Estimated by a model fitted to DFT

estimated r2SCAN+rVV10 gives hcp Os (0001)/C15 ScNi₂ (111) an interfacial work of separation of 5.26 J/m2.
estimated r2SCAN+rVV10 predicts that tetragonal La₂O₂Te (102)/orthorhombic ZnSb (100) has an interfacial work of separation of 0.37 J/m2.
estimated r2SCAN+rVV10 gives orthorhombic MgTi₂O₅ (001)/orthorhombic Rb₂PtS₂ (013) an interfacial work of separation of 0.79 J/m2.
estimated r2SCAN+rVV10 gives trigonal Ti₂O (011̄1)/cubic ZnAl₂O₄ (100) (remark: this method failed a lab check: work of separation) an interfacial work of separation of 3.22 J/m2.